Surrogate-model predictions

Formula & Theory & Interfacial work of separation [J m-2] \\
\hline
RbLuSe$_{2}$(10-14) [R-3m]/KLaTe$_{2}$(0001) [R-3m] interface & ML-estimated r2SCAN+rVV10 & 0.34 \\
P-31m Ta2N(0001) on P63/mmc Pt2B(0001) & ML-estimated r2SCAN+rVV10 & 6.04 \\